# A fitted model's guesses for possibly hypothetical materials (not calculations)

Compound	Symmetry	Case	Theory	Remark	Result
monoclinic Hg1 Mg2 Te3	Cc, no. 9	Te_{Hg}	ML-r2SCAN+rVV10 with HSE06 band edges	further charges may be stable	trap level Et − Ev (0/+1) 0.62 eV
a-Zr0.59B0.25Sr0.16O1.715	-	-	ML-r2SCAN+rVV10	a learned potential made the glass	formation energy E_f -3.39 eV/atom